K3Tl3Ir2F14 in Cm, monoclinic | ML-PBEsol+U | total infrared intensity: 3705 km/mol
Ba2RhFe in R3m, rhombohedral | ML-r²SCAN+rVV10 | reflectance (633 nm): 45.2 %
Mg2TiVO6 in P-1, triclinic | ML-r²SCAN+U | minimum lattice thermal conductivity: 2.20 W/(m K)
NaLiTaSbSe6 in C2 | ML-r²SCAN shifted to the HSE06 gap | efficiency of an ideal solar cell 0.5 μm thick by direct absorption: 25.9 %
Al16ZnCd3As16Se4 in C2, monoclinic | ML-r²SCAN+rVV10 | vibrational free energy (200 K): 19.9 meV/atom
Ir2SeZr3 in P4/mmm, tetragonal | ML-r²SCAN | highest plasma frequency: 4.87 eV
Bi24V2O41 in C2 | ML-r²SCAN | electronic polarisability: 85 Å³ per formula unit
CaPt4Ti3 in P4/mmm, tetragonal | ML-r²SCAN | least unscreened plasma energy over polarisations: 3.22 eV